Estimates for ideal, clean interfaces

When P6₃/mmc InGaO₃(0001) grown on R3̄c InF₃(011̄2) is calculated with ML-r2SCAN+rVV10, the ideal work of separation is 1.41 J/m^2.

When Fm-3m Rh(111) on F-43m InSb(111)A is calculated with ML-r2SCAN+rVV10 (remark: this method failed a lab check: work of separation), the ideal work of separation is 2.76 J/m^2.

We ran ML-r2SCAN+rVV10 on Amm2 BaTiO₃(100) grown on I4/mmm Rb₂CaH₄(001) and found that its ideal work of separation is 0.7 J/m^2.

When P42/mnm V8N(110) on P63/mcm Ti5Si3(10-10) is calculated with ML-r2SCAN+rVV10, the ideal work of separation is 4.46 J/m^2.

We ran ML-r2SCAN+rVV10 on P63/mmc Ti2AlN(0001) on Pm-3n Nb3Sn(110) and found that its ideal work of separation is 4.07 J/m^2.

When Rh(001) on top of Ta-ended TaN(0001) (tungsten carbide structure) is calculated with ML-r2SCAN+rVV10 (remark: this method has passed no lab check, and failed one on pairs that react), the ideal work of separation is 7.01 J/m^2.

We ran ML-r2SCAN+rVV10 on Pbcn FeAl₃Si₂(001) grown on Pnnm PtGe₂(110) and found that its ideal work of separation is 2.4 J/m^2.

We ran ML-r2SCAN+rVV10 on Pmc21 AlGaN2(110) [wurtzite (10-10)] on R-3m KErTe2(10-14) and found that its ideal work of separation is 1 J/m^2.

When I4/mcm Nb₅Si₃(101) grown on Pm3̄m HfIr₃(111) is calculated with ML-r2SCAN+rVV10, the ideal work of separation is 4.9 J/m^2.

When R3̄m Ba₂NF(011̄2) grown on Ibam Ba₂ZnBi₂(110) is calculated with ML-r2SCAN+rVV10, the ideal work of separation is 0.68 J/m^2.

When P6₂22 NbSi₂(101̄0) grown on I4/mcm Ni₂B(101) is calculated with ML-r2SCAN+rVV10, the ideal work of separation is 4.71 J/m^2.

When Pnma Co₂Si(101) grown on R3̄ MnTiO₃(101̄4) is calculated with ML-r2SCAN+rVV10 (remark: this method failed a lab check: work of separation), the ideal work of separation is 1.66 J/m^2.